formula  space group  case  theory  result
Sr$_{3}$Pd$_{4}$P$_{4}$ (121)  Pmmm  -  ML-RPBE  ΔE$_{ads}$(OOH) at the RPBE level 2.53 eV
NbPdSi (130)  Cmcm  -  ML-RPBE  RPBE adsorption energy of H -0.48 eV
Ag$_{2}$CrZr$_{2}$S$_{6}$ (20$\bar{1}$)  C2/m  -  ML-r²SCAN  energy of hydrogen adsorption with the regularized-restored SCAN (r²SCAN) functional 0.46 eV
SrCaCr$_{4}$O$_{8}$ (10$\bar{1}$0)  P31m  -  ML-RPBE  ΔE$_{ads}$(COOH) at the RPBE level -0.88 eV
Ti$_{6}$MnIn$_{2}$ (10$\bar{1}$0)  P$\bar{6}$2m  -  ML-r²SCAN  energy of hydrogen adsorption with the regularized-restored SCAN (r²SCAN) functional -1.22 eV
BaLa$_{2}$O$_{4}$ (01$\bar{1}$5)  R$\bar{3}$m  -  ML-RPBE  RPBE adsorption energy of C 4.40 eV
Mn$_{4}$AlGe$_{3}$ (100)  Pmmm  -  ML-BEEF-vdW, on RPBE's structures  adsorption energy ΔE_N calculated with the BEEF-vdW functional -0.44 eV
Fe$_{3}$Te$_{4}$ (0001)  P6$_{3}$/m  -  ML-RPBE  RPBE adsorption energy of C 3.80 eV
Ru3AuYbGa3  R-3m  (11-20) surface  ML-RPBE  RPBE adsorption energy of N -0.49 eV
NbFePd6(103) surface  P4/mmm, no. 123  -  ML-RPBE  RPBE adsorption energy of H -0.44 eV
Ti$_{2}$Sn$_{3}$ (10$\bar{1}$0)  P6$_{3}$/mmc  -  ML-RPBE  RPBE adsorption energy of H -0.38 eV
Ti2MoAs5  P-6m2  (0001) surface  an ML model of the study of adsorption in HSE06 (starting from r2SCAN's structures)  H adsorption energy (HSE06) -0.32 eV
Sc5SbTeS  Amm2  (102) surface  an ML model of the study of adsorption in HSE06+D4 (starting from r2SCAN's structures)  adsorption energy ΔE_H calculated with HSE06+D4 -1.48 eV
Zr$_{3}$NbMo$_{4}$ (100)  C2/c  -  ML-RPBE  ΔE$_{ads}$(CH$_{3}$) at the RPBE level 0.03 eV
Fe$_{2}$AlGa (100)  F$\bar{4}$3m  -  an ML model of the study of adsorption in HSE06+D4 (starting from r2SCAN's structures)  adsorption energy ΔE_F calculated with HSE06+D4 -1.53 eV
La3Ni4Si4  I-43m  (110) surface  ML-RPBE  ΔE$_{ads}$(COOH) at the RPBE level -1.79 eV
Sr$_{2}$Pd$_{3}$In (11$\bar{2}$0)  P6$_{3}$/mmc  -  an ML model of the study of adsorption in HSE06+D4 (starting from r2SCAN+rVV10's structures)  adsorption energy ΔE_O calculated with HSE06+D4 -0.61 eV
Ru2NbGe  Fm-3m  (110) surface  ML-RPBE  RPBE adsorption energy of N -0.78 eV
BaCaN$_{4}$ (010)  C2  -  ML-RPBE  ΔE$_{ads}$(CO) at the RPBE level -0.57 eV
SrCa$_{2}$Ge$_{4}$ (110)  Immm  -  an ML model of the study of adsorption in HSE06+D4 (starting from r2SCAN+rVV10's structures)  adsorption energy ΔE_O calculated with HSE06+D4 -1.08 eV
BaMg$_{2}$ZnGe (110)  I4mm  -  ML-RPBE  ΔE$_{ads}$(OH) at the RPBE level -1.49 eV
Cs$_{3}$Ac$_{5}$Ti$_{2}$O$_{13}$ (30$\bar{1}$)  C2  -  ML-RPBE  ΔE$_{ads}$(OH) at the RPBE level 0.25 eV
Ag2BiGaS4  Pmn21  (100) surface  an ML model of the study of adsorption in HSE06+D4 (starting from r2SCAN's structures)  HSE06-D4 adsorption energy of CO -0.35 eV
Bi11O16  P21212  (010) surface  an ML model of the study of adsorption in HSE06+D4 (starting from r2SCAN's structures)  adsorption energy ΔE_H calculated with HSE06+D4 -1.01 eV